Machine-learning estimates:

When a substitutional arsenic impurity at the selenium site in monoclinic Ba₂B₄Se₁₃ (P2₁/c) is calculated with ML-r²SCAN with HSE06 band edges (remark: further charges may be stable), the (0/−1) level relative to the valence band maximum is 0.78 eV.

We ran ML-HSE06 on S vacancy in SrCaS2 (Pmmn) (remark: further charges may be stable) and found that its (0/−1) level relative to the valence band maximum is 3.77 eV.

We ran ML-DD-RSH-CAM on a substitutional nitrogen impurity at the selenium site in orthorhombic AuLaBaSeS₂ (Cmcm) (remark: further charges may be stable) and found that its (0/−1) level relative to the valence band maximum is 0.79 eV.

We ran ML-r²SCAN with HSE06 band edges on an oxygen vacancy in trigonal TlSiO₃ (P-31m) (remark: further charges may be stable) and found that its (0/−1) level relative to the valence band maximum is 2.65 eV.

When a sodium vacancy in rhombohedral LaNaSe₂ (R-3m) is calculated with ML-r²SCAN+rVV10 with HSE06 band edges (remark: further charges may be stable), the (0/−1) level relative to the valence band maximum is 0.35 eV.

We ran ML-HSE06 on a calcium vacancy in orthorhombic Ca₃P₄ (Fdd2) (remark: further charges may be stable) and found that its (0/−1) level relative to the valence band maximum is 0.38 eV.

We ran ML-HSE06 on antisite strontium on the sulfur sublattice in orthorhombic SrTeS₃ (P2₁2₁2₁) (remark: further charges may be stable) and found that its (0/−1) level relative to the valence band maximum is 1.60 eV.

When a substitutional nitrogen impurity at the oxygen site in cubic La₂SrO₄ (Fd-3m) is calculated with ML-HSE06 (remark: further charges may be stable), the (0/−1) level relative to the valence band maximum is 2.34 eV.

When a substitutional oxygen impurity at the arsenic site in cubic Ga₄SbAs₃ (P-43m) is calculated with ML-HSE06 (remark: further charges may be stable), the (0/−1) level relative to the valence band maximum is 0.60 eV.

We ran ML-DD-RSH-CAM on antisite gallium on the tin sublattice in monoclinic SnGa₄Se₇ (Pc) (remark: further charges may be stable) and found that its (0/−1) level relative to the valence band maximum is 1.58 eV.

When antisite magnesium on the germanium sublattice in tetragonal GeSiMg₄ (I-4) is calculated with ML-HSE06 (remark: further charges may be stable), the (0/−1) level relative to the valence band maximum is 0.49 eV.

We ran ML-HSE06 on a substitutional lithium impurity at the strontium site in monoclinic Pd₄SrO₉ (C2) (remark: further charges may be stable) and found that its (0/−1) level relative to the valence band maximum is 0.39 eV.

When a substitutional nitrogen impurity at the sulfur site in rhombohedral TiS₂ (R-3m) is calculated with ML-HSE06 (remark: further charges may be stable), the (0/−1) level relative to the valence band maximum is 0.00 eV.

When antisite aluminum on the tellurium sublattice in rhombohedral Cd₅Al₃Te₃As₇ (R3m) is calculated with ML-DD-RSH-CAM (remark: further charges may be stable), the (0/−1) level relative to the valence band maximum is 0.51 eV.

When Cu on O's site in Al2Si4O11 (P-1) is calculated with ML-HSE06 (remark: further charges may be stable), the (0/−1) level relative to the valence band maximum is 4.66 eV.

We ran ML-r²SCAN+rVV10 with HSE06 band edges on antisite silver on the mercury sublattice in triclinic GaHg₂AgSe₄ (P-1) (remark: further charges may be stable) and found that its (0/−1) level relative to the valence band maximum is 0.10 eV.

When a substitutional magnesium impurity at the gallium site in orthorhombic GaInP₂S₈ (P222) is calculated with ML-r²SCAN+rVV10 with HSE06 band edges (remark: further charges may be stable), the (0/−1) level relative to the valence band maximum is 1.04 eV.

We ran ML-HSE06 on a substitutional chromium impurity at the beryllium site in tetragonal SnBe₂GeAs₄ (I-4) (remark: further charges may be stable) and found that its (0/−1) level relative to the valence band maximum is 0.89 eV.

When a substitutional sulfur impurity at the arsenic site in tetragonal MgAs₄ (P4₁2₁2) is calculated with ML-r²SCAN with HSE06 band edges (remark: further charges may be stable), the (0/−1) level relative to the valence band maximum is 1.28 eV.

When a substitutional titanium impurity at the indium site in tetragonal In₅AgSe₈ (P-42m) is calculated with ML-HSE06 (remark: further charges may be stable), the (0/−1) level relative to the valence band maximum is 1.37 eV.

We ran ML-r²SCAN with HSE06 band edges on Ni on Mg's site in MgF2 (Fm-3m) (remark: further charges may be stable) and found that its (0/−1) level relative to the valence band maximum is 7.55 eV.

We ran ML-DD-RSH-CAM on Li on Ba's site in BaGeTiO5 (C2/c) (remark: further charges may be stable) and found that its (0/−1) level relative to the valence band maximum is 1.95 eV.

When a substitutional carbon impurity at the nitrogen site in monoclinic Al₃In₂N₅ (P2₁) is calculated with ML-HSE06 (remark: further charges may be stable), the (0/−1) level relative to the valence band maximum is 1.24 eV.

When a substitutional aluminum impurity at the silicon site in orthorhombic SiTeS (Pnnn) is calculated with ML-r²SCAN+rVV10 with HSE06 band edges (remark: further charges may be stable), the (0/−1) level relative to the valence band maximum is 0.64 eV.